ML-r2SCAN predicts that the (10-11) surface of CaPtGa2O5 (space group P3m1) has an ionisation energy of 4.6 eV.
ML-r2SCAN+rVV10 predicts that the (10-11) surface of Li3Al4AsS6 (space group R3) has an ionisation energy of 5.6 eV.
ML-r2SCAN predicts that the (131) surface of SrCa3Ni2O6 (space group C2/m) has an ionisation energy of 3.6 eV.
ML-r2SCAN gives the (11-2) surface of La2Ti2O7 (space group P2/m) an ionisation energy of 6.3 eV.